{"compound": "KNa2LiH4", "space_group": "Cmcm, no. 63", "method": "ML-DFT (r2SCAN)", "static dielectric constant": 7.8}
{"compound": "Sr3Mg3Si6NiO19", "space_group": "R-3", "method": "ML-DFT (r2SCAN)", "static dielectric constant": 9.2}
{"compound": "Na4SeO5", "space_group": "P32, no. 145", "method": "ML-r2SCAN+U and HSE06", "static dielectric constant": 6.52}
{"compound": "NaZnP", "space_group": "P4/nmm", "method": "ML-DFT (r2SCAN)", "static dielectric constant": 15.7}
{"compound": "Hg3Pb3Se4S2", "space_group": "Cc, no. 9", "method": "ML-r2SCANh", "static dielectric constant": 50.9}
{"compound": "Na2Sc2RuH8", "space_group": "Pbam, no. 55", "method": "ML-DFT (r2SCAN)", "static dielectric constant": 14.8}
{"compound": "ZnMnTe2", "space_group": "P-4m2, no. 115", "method": "ML-r2SCAN+rVV10 and PBEsol+U", "static dielectric constant": 10.3}
{"compound": "NbO(AsO4)", "space_group": "P4/nmm, no. 129", "method": "ML-hybrid DFT (HSE06)", "static dielectric constant": 12.9}